Machine-learning estimates, not calculations

compound	theory	remark	result
trigonal aluminum arsenate (10-12) on a cubic carbon(110) substrate	surrogate r2SCAN+rVV10	-	separation work 2 J/m^2
cubic chromium(110) on a cubic NbRuSb(100) substrate	surrogate r2SCAN+rVV10	this method failed a lab check: work of separation	separation work 2.8 J/m^2
hexagonal aluminum diboride (10-11) on an orthorhombic germanium monosulfide (100) substrate	surrogate r2SCAN+rVV10	this method failed a lab check: work of separation	separation work 0.6 J/m^2
cubic chromium nitride (100) on an orthorhombic RbO(001) substrate	surrogate r2SCAN+rVV10	-	separation work 0.5 J/m^2
tetragonal Cu$_{2}$CdSiTe$_{4}$(001) on a cubic platinum diarsenide (100) substrate	surrogate r2SCAN+rVV10	-	separation work 0.9 J/m^2
orthorhombic hafnium digermanide (001) on a tetragonal tetrapalladium sulfide (100) substrate	surrogate r2SCAN+rVV10	-	separation work 3.6 J/m^2
film of iridium(001) on barium tungstate (001)	surrogate r2SCAN+rVV10	this method failed a lab check: a work of adhesion's change between two substrates	ideal work of separation (W$_{sep}$) 1.1 J/m^2
tetragonal hafnium dihydride (101) on an orthorhombic yttrium monosilicide (111) substrate	surrogate r2SCAN+rVV10	-	separation work 1.8 J/m^2
hexagonal tungsten carbide (11-20) on an orthorhombic calcium sulfate (010) substrate	surrogate r2SCAN+rVV10	this method failed a lab check: work of separation	separation work 0.6 J/m^2
cubic platinum(111) on a cubic NdCd(110) substrate	surrogate r2SCAN+rVV10	-	separation work 4 J/m^2
film of titanium(0001) on B-terminated scandium diboride (0001)	surrogate r2SCAN+rVV10	this method has passed no lab check, and failed one on pairs that react	ideal work of separation (W$_{sep}$) 7.1 J/m^2
film of lead(111) on calcium carbonate (10−14)	surrogate r2SCAN+rVV10	this method failed a lab check: a work of adhesion's change between two substrates	ideal work of separation (W$_{sep}$) 0.4 J/m^2
cubic tantalum nitride (100) on a hexagonal titanium silicon carbide (0001) substrate	surrogate r2SCAN+rVV10	-	separation work 3.8 J/m^2
I4/mmm MoSi2(101) on P-6m2 GaSe(0001)	surrogate r2SCAN+rVV10	this method failed a lab check: work of separation	separation work 0.3 J/m^2
hexagonal Nb$_{5}$N$_{6}$(0001) on an orthorhombic silver(III) oxide (010) substrate	surrogate r2SCAN+rVV10	this method failed a lab check: work of separation	separation work 5.8 J/m^2
cubic SnF$_{3}$(100) on a cubic lithium fluoride (100) substrate	surrogate r2SCAN+rVV10	-	separation work 0.2 J/m^2